Approximate values from a learned model for possibly hypothetical materials (not simulated directly).

With ML-r2SCAN, quasi-harmonic to first order, we obtain for calcium rhodium platinum boride (Ca2Rh5PtB) (space group I4mm, tetragonal) an α_V/3 at 300 K (r2SCAN) of 9.9 10⁻⁶/K.
Calculations on the point defect O_i in barium yttrium gallium oxide (Ba2YGaO5) (space group P21/c, monoclinic) with ML-r2SCAN with HSE06 band edges (remark: further charges may be stable) yield a transition level ε(+/0) measured from the VBM of 0.71 eV.
With ML-r2SCAN, we obtain for TiTlMo3Ir3S10 (space group P-1) a formation energy of -0.83 eV per atom.
With ML-r2SCAN, we obtain for Sn23.2Si5.8W3.2O67.7 glass (remark: a learned potential made the glass) a total dielectric constant (electronic + ionic) of 12.3.
Calculations on vacancy-mediated Se self-diffusion in SnGe7Se7S (space group R3m, rhombohedral) (ion charge: -2, path: the easiest) with ML-HSE06 on a learned potential's paths yield a migration energy ΔE_m of 0.89 eV.
Calculations on lead mercury fluoride (PbHgF3) (space group Pbam, orthorhombic) with ML-HSE06 yield an ε_inf of 3.64.
Calculations on a (111)-oriented surface of Lu-Cu compound Lu6Cu23 (space group Fm-3m, cubic) with ML-r2SCAN yield a vacuum work function of 3.91 eV.
With ML-r2SCAN+U, we obtain for barium iridium tantalum oxide (Ba4IrTaO8) (space group P21, monoclinic) a bulk modulus K of 108 GPa.